Rough figures, taken from calculations and perturbed at random.

At the approximate HSE06 level, the binding energy E<sub>b</sub> for neutral pair from neutral constituents (energy cost of separating the pair) for the (Si<sub>Ga</sub>–H<sub>i</sub>) defect complex in wurtzite gallium nitride is 1.19 eV.
Note that the approximate HSE06 binding energy E<sub>b</sub> for neutral pair from neutral constituents (energy cost of separating the pair) for the (Ga<sub>Hf</sub>–Si<sub>Hf</sub>) defect complex in HZO (Pc, monoclinic, an ordered alloy) is about 0.8 eV.
Going by approximate HSE06, the binding energy E<sub>b</sub> for neutral pair from neutral constituents (energy cost of separating the pair) for the (Ga<sub>Hf</sub>–H<sub>i</sub>) defect complex in HZO (Pc, monoclinic, an ordered alloy) should be about 5.1 eV.
The short answer is that the approximate HSE06 binding energy E<sub>b</sub> for neutral pair from neutral constituents (energy cost of separating the pair) for the (Ga<sub>Zr</sub>–Y<sub>Zr</sub>) defect complex in monoclinic zirconia (P2<sub>1</sub>/c, monoclinic) (remark: the host may rearrange around Ga_Zr–Y_Zr(0)) is about 1.16 eV.
For S on O's site next to interstitial H in wurtzite ZnO (P63mc), we find the approximate HSE06 binding energy E<sub>b</sub> for neutral pair from neutral constituents (energy cost of separating the pair) to be about -0.05 eV.
Next is the (C<sub>S</sub>–Re<sub>Mo</sub>) defect complex in 2H-molybdenum disulfide (P6<sub>3</sub>/mmc, hexagonal) (remark: the donor level of Re_Mo is probably too deep), where approximate HSE06 puts the binding energy E<sub>b</sub> for neutral pair from neutral constituents (energy cost of separating the pair) at about 0.7 eV.
The short answer is that the approximate HSE06 binding energy E<sub>b</sub> for neutral pair from neutral constituents (energy cost of separating the pair) for the (B<sub>Al</sub>–Y<sub>Al</sub>) defect complex in wurtzite aluminum nitride is about 0.50 eV.
The approximate HSE06 number for the binding energy E<sub>b</sub> for neutral pair from neutral constituents (energy cost of separating the pair) of Si on Zr's site next to interstitial H in monoclinic ZrO2 (P21/c) is 0.78 eV.
For a vacancy of W next to a vacancy of W in 2H-WS2 (P63/mmc), approximate HSE06 gives the binding energy E<sub>b</sub> for neutral pair from neutral constituents (energy cost of separating the pair) as about 2.8 eV.
Approximate HSE06 puts the binding energy E<sub>b</sub> for neutral pair from neutral constituents (energy cost of separating the pair) for the (C<sub>N</sub>–H<sub>i</sub>) defect complex in beta-silicon nitride (P6<sub>3</sub>/m, hexagonal) at 4.12 eV.
